{"compound": "LaCuSnS3", "space_group": "P21/m, #11", "method": "ML-r²SCAN+rVV10", "mean electron effective mass [electron masses]": 0.8}